Rough figures, taken from calculations and perturbed at random.

The approximate DFT-HSE06 prediction for the highest transition state energy for dopant hopping of nitrogen-vacancy-assisted migration of nitrogen-site sulfur in disilicon dinitride oxide (Si₂N₂O) (Cmc2₁, orthorhombic, +2 charge state) (remark: At the highest saddle the closed shell isn't the lowest electronic state) is 3.55 eV.
With approximate r2SCAN+rVV10, the work of separation W_sep for tetragonal SrTiN₂(001) with a cubic CoSi(100) overlayer (remark: this method failed a lab check: work of separation) is about 1.4 J m-2.
Method: approximate r2SCAN (Ansatz, on a learned potential's structure, grain ang: 15, mesh ang: 32, relaxed ang: 10); property: grain boundary segregation energy per defect; structure: the Ru (112̄3) grain boundary with S at interstitial site 2; value: about -2.2 eV.
Going by approximate DFT-HSE06, the binding energy Eb (energy released on pairing) for F_O⁺ + Oᵢ⁰ → (F_O-Oᵢ)⁺ for interstitial oxygen paired with oxygen-site fluorine in hafnium oxide (HfO₂) (Pca2₁) (remark: the host may rearrange around F_O–O_i(+1)) should be 0.53 eV.
Entry for an interstitial copper atom paired with hafnium-site silicon in monoclinic hafnium oxide: approximate PBE0 binding energy Eb (energy released on pairing) for Si_Hf⁺ + Cuᵢ²⁺ → (Si_Hf-Cuᵢ)³⁺ = 1.1 eV.
For 1L-PtTeSe/1L-Bi₂Te₂Se (remark: this method failed a lab check: barrier for holes), the VBO (Bi₂Te₂Se − PtTeSe) expected from approximate r2SCAN+rVV10 with HSE06 band edges is -0.04 eV.
Property: binding energy Eb (energy released on pairing) for neutral pair from neutral constituents; system: sulfur-site oxygen paired with sulfur-site oxygen in 2H-molybdenum disulfide (P6₃/mmc); approximate DFT-HSE06 value: -0.1 eV.
Approximate r2SCAN+rVV10 predicts the work of separation W_sep for hexagonal CdS(112̄0) with a cubic CsAu(110) overlayer to be 0.55 J m-2.
[approximate DFT-r2SCAN] The upper bound for the barrier height of long-range 3-D migration for sulfur hopping between interstitial positions in zirconium silicate (ZrSiO₄) (I4₁/amd, zircon-type, -2 charge state) (remark: In r2SCAN a form with the displaced host atom further from the guest, or the host further rearranged, lies up to 0.7 eV below the lowest compact form) is 0.08 eV.
For oxygen-site fluorine paired with oxygen-site fluorine in alpha-alumina (R3̄c), approximate DFT-r2SCAN gives the lowest obtained energy ΔE_min at 4.34 Å defect spacing and charge +2, measured from the closest-pair configuration as about -0.2 eV.
